Estimates, from a fitted model

ML-estimated highest phonon frequency ω_max [cm⁻¹]
ZrGe 260
Rb3NaCr2O8 (rubidium sodium chromium oxide) 940
intermetallic Eu3.32Sc0.68Bi3 160
CuNaS2O8 1300
CdSe0.7Te0.3 190
Tm2CrCoO6 (thulium chromium cobalt oxide) 660
CsMgTe2 (cesium magnesium telluride) 270
Fe0.94O0.98Te0.02 440
K0.95Ca0.02FeMn0.05Cd0.01S1.98 410
Cs2Hf0.99Re0.01Cl6 (cesium hafnium rhenium chloride) 320
intermetallic Zr4Re2Ti 260
CuBa3Nb2O9 (copper barium niobium oxide) 800
MoH2O4 2400
LuAlSi4 420
Ta4Te16Ni3 230
HB6 1900
B2TiS4 860
La2MgRuO6 (lanthanum magnesium ruthenium oxide) 700
ScBa2Bi5O11 (scandium barium bismuth oxide) 680
Ta3Tl2Br9 (tantalum thallium bromide) 250
I41/acd As2Be3 640
CsZnF3 410
Na4Nd3InNi2C5 1000
NiN2 1100
Mg4CN4 2100
Sb2Te5 180
Na3SbO3 620
Fe1.08Te0.68Se0.32 260
Ca0.94Eu0.06Si6 (calcium europium silicide) 470
Ba2Sr4HoAs5 (barium strontium holmium arsenide) 200
Mg2V0.42As1.58O7 1000
CaTb2NiO5 (calcium terbium nickel oxide) 750